Estimates, from a fitted model

ML-estimated band gap [electron volts]
B$_{0.2}$Lu$_{0.8}$AsS$_{4}$ 2.39
Cs$_{6}$Nb$_{4}$Ge$_{3}$O$_{19}$ 4.21
SbHg2N3 0.96
Ca$_{12.6}$Pd$_{1.4}$Si$_{19}$ 0.76
K2Cd2Se3O12 4.19
CsLaMgTe3 2.41
Na$_{4}$B$_{6}$Ge$_{3}$O$_{17}$ 5.37
Sr$_{2}$Mn$_{2}$Sb$_{2}$O 0.70
Sr4Ge3O9F2 5.33
Se$_{3}$AsAgCd (C2/c) 1.60
ZnCu$_{1.94}$Ag$_{0.06}$SiS$_{4}$ 3.05
ordered Mg$_{0.2}$Cd$_{0.8}$Te 1.84
Sm1.7Y0.3CuO4 1.76
CrCu4B2O10 1.89
AgGa0.21In0.79Se2 1.38
Cs3Sb1.77Bi0.23Cl9 2.87
MgAgN 1.20
Ag$_{2}$ZnSn$_{0.22}$Ge$_{0.78}$S$_{4}$ 2.36
Ga4Tl3SbTe10 0.90
NiSc$_{2}$O$_{4}$ 3.36
In$_{8}$S$_{4.6}$Te$_{10.4}$ 1.23
Cs$_{3}$BSb$_{2}$ 1.72
SrPt(SbS$_{4}$)$_{2}$ 1.45
La$_{5}$V$_{3}$O$_{13}$ 1.00